Machine-learning estimates, not calculations

Compound & Symmetry & System & Functional & Remark & Result \\
\hline
ZrO2 & - & interstitial Ag atom carrying total charge 0, tetragonal & ML-predicted HSE06 & - & kinetic barrier to long-range diffusion 1.31 eV \\
wurtzite ZnO & - & Ta substituting for Zn adjacent to Li at an interstitial site & surrogate HSE06 & shallow levels aren't counted & +4/+3 ionization level above the VBM 1.39 eV \\
rhombohedral perovskite LaAlO3 & - & Ge substituting for Al directly beside Ba on the Al sublattice & surrogate HSE06 & shallow levels aren't counted & transition level above valence band (+2/+1) 0.91 eV \\
sphalerite-type CdTe & - & extra F atom between lattice sites adjacent to Ag at a site normally held by Cd & surrogate HSE06 & - & neutral complex dissociation energy 0.41 eV \\
β-Ga2O3 & - & B_Ga-Zr_Ga pair & ML-predicted HSE06 & shallow levels aren't counted & E(+2/+1) − E_VBM 0.29 eV \\
α-quartz SiO2 & - & Re substituting for Si adjacent to the P_O substitutional defect & estimated HSE06 & shallow levels aren't counted & +4/+3 ionization level above the VBM 0.15 eV \\
zinc-blende GaP & - & B on Ga's site next to Sr on Ga's site & ML-HSE06 & shallow levels aren't counted & ε(+1/0) referenced to the valence band edge 0.04 eV \\
rutile GeO2 & - & C atom occupying an O site paired with N in place of one O atom & estimated HSE06 & shallow levels aren't counted & depth of the +1/0 level below the CBM 1.05 eV \\
zinc-blende SiC & - & nearest-neighbor pair of S at a C site and Cl replacing a C atom & estimated HSE06 & shallow levels aren't counted & ε(+3/+2) measured down from the conduction band edge 0.41 eV \\
HfZrO4 & Pc & As_Zr-Zn_Hf complex, an ordered alloy & ML-HSE06 & - & defect-pair binding energy for As_Zr(+1) + Zn_Hf(+1) → As_Zr–Zn_Hf(+2) 0.49 eV \\
monoclinic hafnium oxide & - & vanadium interstitial neighboring Nb replacing Hf & ML-predicted hybrid DFT (HSE06) & - & E$_{bind}$ (neutral defects, energy released on pairing) 0.64 eV \\
zinc-blende GaSb & - & Si_Sb-Cr_i pair & ML-estimated HSE06 & shallow levels aren't counted & 0/-1 level relative to the VBM 0.72 eV \\
zinc-blende BAs & - & P_B-Si_B pair & ML-predicted HSE06 & shallow levels aren't counted & +3/+2 ionization level above the VBM 0.47 eV \\
Cu2O & Pn-3m & C substituting for O next to a Sc atom occupying a Cu site & ML-HSE06 & - & binding energy with pair and constituents neutral 2.57 eV \\
ZnTe & - & P atom at an interstitial site [+1], zinc-blende & ML-r2SCAN & - & migration enthalpy 0.44 eV \\
alpha-Al2O3 & R-3c & complex of Si substituting for Al and B on the Al sublattice at nearest-neighbour separation & ML-predicted HSE06 & - & energy gain upon B_Al(-2) + Si_Al(-1) → B_Al–Si_Al(-3) 1.27 eV \\
zinc-blende ZnS & - & Na-on-Zn substitution in the first coordination shell of Cr at an interstitial site & ML-HSE06 & shallow levels aren't counted & +1/0 thermodynamic level (from VBM) 1.53 eV \\
ZnSe & F-43m & gallium migration by the vacancy mechanism, zinc-blende, on Se's site, paired with a vacancy of Se, charge +1 & estimated r2SCAN & - & kinetic barrier to long-range diffusion 1.86 eV \\
silicon & - & Co_i-N_i pair & ML-estimated HSE06 & shallow levels aren't counted & location of ε(+1/0) above the valence band edge 0.19 eV \\
Si2N2O & Cmc21 & substitutional Cl on the N sublattice diffusing with a N vacancy with charge -1, orthorhombic & estimated r2SCAN & - & activation energy for migration 4.65 eV \\
C & Fd-3m & Ge_C-F_i pair & ML-HSE06 & shallow levels aren't counted & depth of the 0/-1 level below the CBM 4.62 eV \\
β-Si3N4 & - & Sc_Si-Sn_Si pair & estimated HSE06 & shallow levels aren't counted & transition level above valence band (0/-1) 0.67 eV \\
La2O3 & P-3m1 & migration of interstitial Ta, hexagonal, charge +2 & ML-estimated r2SCAN & - & hopping barrier for long-range diffusion 1.56 eV \\
wurtzite AlN & - & P on interstitial sites in charge state +3 & ML-estimated r2SCAN & - & migration enthalpy 1.55 eV \\
MgO & Fm-3m & Mn interstitial carrying total charge 0, rock-salt & surrogate HSE06 & - & migration barrier 0.25 eV \\
zinc-blende GaAs & - & C atom occupying a Ga site paired with a N atom at an interstitial site & ML-predicted HSE06 & shallow levels aren't counted & E(+2/+1) − E_VBM 0.01 eV \\
wurtzite GaN & - & interstitial N and one O atom in an interstitial position side by side & ML-HSE06 & - & binding energy (positive if they attract) (Fermi level at the conduction band's bottom) 0.29 eV \\
ceria (CeO2) & - & As_O-Sc_Ce pair & ML-HSE06 & - & pair binding energy for a Fermi level at mid-gap 1.82 eV \\
germanium & - & Be interstitial and S on the Ge sublattice on neighbouring sites & ML-HSE06 & - & binding energy (positive if they attract) (between neutral defects) 1.43 eV \\
2H-WSe2 & P63/mmc & phosphorus at a tungsten site paired with titanium at a tungsten site & estimated HSE06 & shallow levels aren't counted & 0/-1 level, VBM-referenced 0.2 eV \\
monoclinic IGZO & P2/m, No. 10 & rhenium-on-zinc substitution adjacent to a vanadium interstitial defect, ordered arrangement of the alloy atoms & ML-predicted HSE06 & - & binding energy of the complex (> 0 is attractive) for $\mathrm{Re_{Zn}}$[+] + $\mathrm{vanadium_{i}}$[0] -> ($\mathrm{Re_{Zn}}$-$\mathrm{vanadium_{i}}$)[+] 0.93 eV \\
h-BN & - & Ca on B's site next to a vacancy of N & surrogate HSE06 & shallow levels aren't counted & +1/0 thermodynamic level (from VBM) 1.28 eV \\